| Compound | Functional | Remark | Formation energy [eV/atom] |
|---|---|---|---|
| amorphous Sb36Ge13Te51 | ML-r2SCAN+D3 | a learned potential made the glass | 0.02 |
| amorphous Sb93Y7 oxynitride with 12% N | ML-DFT (r2SCAN) | a learned potential made the glass | -1.63 |